These notes report only estimates from a machine-learned model of what the named methods would give, not calculations or measurements. Some random noise has been added.

The table lists the ML-r²SCAN+rVV10 relaxed work of separation (cost per unit area of detaching the film, with the impurity on the more favourable face) for an overlayer of Cu(111) on RhSi(001) with 6.9e14 atoms/cm² of nitrogen at the buried interface (remark: this method has passed no lab check, and failed one on pairs that react) as 1.90 J m⁻².
At the ML-r²SCAN level, the film-substrate work of separation (including relaxation, with the impurity remaining on the surface where it is more stable) for an overlayer of Cu(001) on ZrO2-terminated BaZrO3(001) with a sheet density of 6.8e14 boron atoms per cm² at the buried interface (remark: not checked against measurements) is 1.6 J m⁻².
In ML-r²SCAN, the relaxed separation work associated with Nb(110) on LaScO3(010) with 6.1 fluorine atoms per square nanometre where the two meet (remark: not checked against measurements) is 1.9 J m⁻².
[ML-r²SCAN+rVV10] The relaxed separation work (lower of the values for leaving the impurity on the film or on the substrate) for C-terminated WC(0001) coated with Ru(0001), with silicon at an areal density of 2.7 nm^-2 at the boundary (remark: this method has passed no lab check, and failed one on pairs that react) is 4.0 J m⁻².
Within ML-r²SCAN+rVV10, the relaxed work of adhesion for Cu(111) deposited over 7.2 atoms of fluorine per square nanometre on LiF(110) (remark: this method failed a lab check: a work of adhesion's change between two substrates) comes to 0.8 J m⁻².
Method: ML-r²SCAN; property: work of separation; structure: Cd(0001) deposited over 12.1 atoms/nm² of hydrogen on HfC(001) (remark: not checked against measurements); value: 0.3 J m⁻².
Modelling IrO2(100) covered first with a sheet density of 1.1e15 fluorine atoms per cm² and then with Al3Sc(111) (remark: this method has passed no lab check, and failed one on pairs that react) with ML-r²SCAN+rVV10, one finds that the interfacial work of separation is about 5.2 J m⁻².
The ML-r²SCAN prediction for the relaxed separation energy per unit area of Co(0001) on Si2N2O(110) with 5.3e14 atoms/cm² of manganese trapped beneath the film (remark: not checked against measurements) is 2.12 J m⁻².
The short answer is that the ML-r²SCAN+rVV10 relaxed work of separation (impurity left on the energetically preferred surface) for a layer of Nb(110) on a substrate of tetragonal zirconia-type ZrO2(101) with nitrogen at a coverage of 0.44 ML sandwiched between them (remark: this method failed a lab check: a work of adhesion's change between two substrates) is about 2.0 J m⁻².
For Bi(0001) bonded to ZrSiO4(101) with magnesium at 1.62 monolayer coverage in between (remark: this method failed a lab check: a work of adhesion's change between two substrates), the work of adhesion (energy per area to part the interface into relaxed surfaces, leaving the impurity where the energy is lower) expected from ML-r²SCAN+rVV10 is about 1.33 J m⁻².
The table lists the ML-r²SCAN relaxed work of separation (impurity left on the energetically preferred surface) for corundum-type Al2O3(0001) covered first with oxygen at a dose of 9.4e14 cm^-2 and then with Ir(001) (remark: not checked against measurements) as 0.9 J m⁻².
For In(101) on Ta-terminated Ta2N(0001) with fluorine at an areal density of 12.4 nm^-2 between them (remark: this method has passed no lab check, and failed one on pairs that react), ML-r²SCAN+rVV10 gives the relaxed adhesion energy (work per area to split the interface, minimized over which surface keeps the impurity) as about 0.58 J m⁻².
ML-r²SCAN | an overlayer of Sr(001) on LaScO3(100) with 12.4 chromium atoms per square nanometre at the buried interface (remark: not checked against measurements) | interfacial work of separation (both surfaces relaxed, impurity retained by the one that binds it more strongly) | 1.6 J m⁻²
For reference, the ML-r²SCAN relaxed work of adhesion for In(101) deposited over hydrogen at an areal density of 13.5 nm^-2 on LiNbO3(11-20) (remark: not checked against measurements) is about 0.1 J m⁻².
Going by ML-r²SCAN+rVV10, the relaxed separation work for Sb(0001) on rutile-type TiO2(110) with 12.5 atoms of sulfur per square nanometre where the two meet (remark: this method failed a lab check: a work of adhesion's change between two substrates) should be 0.32 J m⁻².
